Properties predicted by machine learning for known or invented materials (not calculations)

* Sr4PtAsO (space group I4mm): ML-r2SCAN+rVV10 plasma frequency 2.22 eV